Surrogate-model predictions

At the surrogate r2SCAN+rVV10 level, hexagonal TaB2(0001)/hexagonal Ni3N(0001) shows an interface separation energy of 5.65 J/m².
According to surrogate r2SCAN+rVV10, bcc Mo(110)/tetragonal Ta5Si3(211) has an interface separation energy of 4.84 J/m².
At the surrogate r2SCAN+rVV10 level, orthorhombic NiGe(001)/cubic Cu3Au(100) shows an interface separation energy of 2.92 J/m².
At the surrogate r2SCAN+rVV10 level, α-Al(100)/cubic ZrN(100) shows an interface separation energy of 1.7 J/m².
At the surrogate r2SCAN+rVV10 level, hexagonal Ti3Se4(10-10)/SiO2(100) [P41212] (remark: this method failed a lab check: work of separation) shows an interface separation energy of 1.74 J/m².
According to surrogate r2SCAN+rVV10, Ce(111) on N-ended TaN(0001) (tungsten carbide structure) (remark: this method has passed no lab check, and failed one on pairs that react) has a work of interfacial separation per unit area of 5.56 J/m².
At the surrogate r2SCAN+rVV10 level, P63/m Nb3S4(10-10) on P2/c ScTaO4(010) (remark: this method failed a lab check: work of separation) shows an interface separation energy of 1.15 J/m².
At the surrogate r2SCAN+rVV10 level, Fd-3m CoCr2O4(100) on Pbam PbZrO3(001) shows an interface separation energy of 2.04 J/m².
At the surrogate r2SCAN+rVV10 level, cubic VN(100)/trigonal CaMg2Bi2(0001) (remark: this method failed a lab check: work of separation) shows an interface separation energy of 0.86 J/m².
According to surrogate r2SCAN+rVV10, L12 ThRh3(111)/bcc Li(111) has an interface separation energy of 2.2 J/m².
According to surrogate r2SCAN+rVV10, cubic RuAl(100)/WC-type MoP(10-11) has an interface separation energy of 5.09 J/m².
At the surrogate r2SCAN+rVV10 level, bcc V(110)/rhombohedral Ni3S2(10-11) shows an interface separation energy of 4.04 J/m².
At the surrogate r2SCAN+rVV10 level, hexagonal WC(10-10)/tetragonal HfO2(001) (remark: this method failed a lab check: work of separation) shows an interface separation energy of 1.11 J/m².
According to surrogate r2SCAN+rVV10, P63/mmc Pr(0001) on R-3c CaCO3(0001) (remark: this method failed a lab check: work of separation) has an interface separation energy of 0.97 J/m².
According to surrogate r2SCAN+rVV10, cubic TiRu(110)/orthorhombic Fe3Al2Si4(001) has an interface separation energy of 4.16 J/m².
At the surrogate r2SCAN+rVV10 level, Pnnm PtGe2(010) on R-3m PtCoO2(01-12) shows an interface separation energy of 1.93 J/m².
At the surrogate r2SCAN+rVV10 level, orthorhombic ScSi(010)/trigonal TiTe2(0001) shows an interface separation energy of 1.26 J/m².
At the surrogate r2SCAN+rVV10 level, cubic PdCu3(111)/rhombohedral Sb(0001) shows an interface separation energy of 1.48 J/m².
At the surrogate r2SCAN+rVV10 level, orthorhombic PtGe2(101)/orthorhombic Ta5B6(010) shows an interface separation energy of 3.46 J/m².
According to surrogate r2SCAN+rVV10, trigonal Sb2Te(0001)/α-Al(110) has an interface separation energy of 0.7 J/m².
At the surrogate r2SCAN+rVV10 level, hexagonal Co(0001)/orthorhombic ZnSiN2(100) (remark: this method failed a lab check: work of separation) shows an interface separation energy of 2.51 J/m².
At the surrogate r2SCAN+rVV10 level, cubic ScAs(100)/cubic HfW2(111) shows an interface separation energy of 3.05 J/m².
According to surrogate r2SCAN+rVV10, Fd-3m MgCu2(110) on R-3c AlF3(11-20) (remark: this method failed a lab check: work of separation) has an interface separation energy of 0.8 J/m².
At the surrogate r2SCAN+rVV10 level, NiAl(110)/MoC(10−11) (remark: this method has passed no lab check, and failed one on pairs that react) shows a work of interfacial separation per unit area of 3.18 J/m².